Zn2Si3Ta2O13 in P-1, (001) surface | ML-DFT (r2SCAN) | surface energy γ 0.90 J m⁻²